These calculated values have been blurred a little, so none is exact.

For monolayer In2Se3-oct stacked on monolayer GeSe (remark: unreliable, as it has next to no gap; this method failed a lab check: barrier for holes), approximate r2SCAN+rVV10 with HSE06 band edges gives the valence-band offset (GeSe minus In$_2$Se$_3$-oct) as 1.0 eV.
The electron injection barrier shift obtained with approximate HSE06 (VASP, unrelaxed, spin: True) for wide model 3 of the a-Ti$_{0.50}$Si$_{0.50}$/Si interface with Ga_Si in plane 5 (site 3, 4 Si in the first shell) is 0.4 eV.
The approximate HSE migration barrier for 3D diffusion for palladium diffusing interstitially in cuprite dicopper oxide (neutral) is 0.79 eV.
Based on approximate r²SCAN, the complex binding energy ((Be$_{\mathrm{Ga}}$–Ge$_{\mathrm{Ga}}$)$^{+1}$ from Be$_{\mathrm{Ga}}^{0}$ + Ge$_{\mathrm{Ga}}^{+1}$, positive means attraction) for a substitutional germanium impurity at the gallium site neighboring a substitutional beryllium impurity at the gallium site (Ge$_{\mathrm{Ga}}$–Be$_{\mathrm{Ga}}$) in beta-gallia is estimated at about 0.04 eV.
Question: For a substitutional tin impurity at the indium site neighboring a substitutional tin impurity at the indium site (Sn$_{\mathrm{In}}$–Sn$_{\mathrm{In}}$) in indium(III) phosphide, what is the complex binding energy (neutral defects, positive means attraction) in approximate HSE? Answer: about -0.67 eV.
For a native oxygen interstitial neighboring a substitutional tantalum impurity at the zirconium site (O$_{\mathrm{i}}$–Ta$_{\mathrm{Zr}}$) in monoclinic zirconium oxide (P2$_1$/c), the metastable trap level E$_t$ − E$_v$ (0/-1) at the approximate HSE level of theory is about 2.0 eV.
Note that the approximate r²SCAN segregation energy from bulk Ge for Ge on (001) Si with Se substitution for either Ge or Si at the interface (0.84·10¹⁴ at./cm²) is -0.08 eV.
The table lists the approximate HSE complex binding energy (neutral defects, positive means attraction) for a substitutional zirconium impurity at the scandium site neighboring a substitutional silicon impurity at the scandium site (Zr$_{\mathrm{Sc}}$–Si$_{\mathrm{Sc}}$) in cubic scandium(III) oxide (Ia$\bar{3}$) as about 1.0 eV.
The approximate HSE migration energy along [1 0 0] for vacancy-mediated carbon diffusion on the oxygen sublattice in zircon-type ZrSiO$_4$ (neutral) (remark: In r2SCAN a form with the empty site further from the guest, or the host further rearranged, lies up to 0.8 eV below the lowest compact form) is 2.1 eV.
Result for a substitutional tin impurity neighboring a substitutional oxygen impurity (Sn$_{\mathrm{C}}$–O$_{\mathrm{C}}$) in diamond (carbon), approximate HSE level, trap depth E$_c$ − E$_t$ (+1/0): about 3.81 eV.
Approximate HSE predicts the trap depth E$_c$ − E$_t$ (+3/+1) for a substitutional germanium impurity at the gallium site neighboring a substitutional fluorine impurity at the nitrogen site (Ge$_{\mathrm{Ga}}$–F$_{\mathrm{N}}$) in gallium(III) nitride to be 1.65 eV.
We consider Ge on (111) Si with Zn substitution for either Ge or Si at the interface (1.95·10¹⁴ at./cm²), for which the approximate r²SCAN segregation energy from bulk Ge is 0.03 eV.
This section concerns Pm-3m SrMg(100) on P-4m2 HgCdTe2(001) [zincblende (100)] (remark: this method failed a lab check: a barrier's change between two metals on one substrate), whose hole injection barrier in approximate r2SCAN+rVV10 with HSE06 band edges is 0.82 eV.
With approximate r²SCAN, the segregation energy from bulk Si for Ge on (110) Si with Pb substitution for either Ge or Si at the interface (1.59·10¹⁴ at./cm²) is -0.05 eV.
The approximate r2SCAN+rVV10 with HSE06 band edges prediction for the conduction-band offset (CdCl$_2$ minus PbI$_2$) of CdCl2 on PbI2 is about 0.63 eV.
